Compound & Symmetry & Method & Mean electron effective mass [electron masses] \\
\hline
triclinic K$_{2}$CdCr$_{2}$O$_{8}$·2H$_{2}$O & P$\bar{1}$ & ML-DFT-r2SCAN & 6.5 \\
C11H13N3O8 & P-1 & ML-r2SCAN+rVV10 & 8.9 \\
triclinic Sr$_{3}$La$_{3}$MgBiO$_{16}$ & P$\bar{1}$ & ML-r2SCAN+rVV10 & 1.10 \\
triclinic Cs$_{3}$Na$_{2}$ThBiBr$_{12}$ & P1 & ML-r2SCAN+rVV10 & 8.3 \\
ZnBAsO & R3m & ML-HSE06 with spin-orbit coupling where it matters, over all directions & 0.215 \\
monoclinic C$_{24}$H$_{16}$As$_{2}$ & Cm & ML-r2SCAN+rVV10 & 3.4 \\
orthorhombic Ba$_{4}$Tm$_{6}$O$_{13}$ & Iba2 & ML-DFT-r2SCAN & 0.68 \\
LiZn2AlTe4 & I-42m & ML-r2SCAN+rVV10 & 0.226 \\